Calculated results with some random noise added

Calculations on C on Al's site in α-Al2O3 with approximate HSE06 yield a transition level for +2/+1 relative to the VBM of 0.92 eV. Calculations on O_C with a neighbouring V_C [+2] in SiC in P63mc (4H) with approximate r2SCAN yield an activation energy for migration (within the (0 0 1) plane) of 4.43 eV. With approximate HSE06, we obtain for Ti at a Hf site next to a vacant Hf site in monoclinic HfO2 (remark: the host may rearrange around Ti_Hf–v_Hf(-2); Ti_Hf–v_Hf(-4) may not be converged; Ti_Hf–v_Hf can rearrange into a lower defect) a -2/-4 level below the conduction band minimum of 3.65 eV.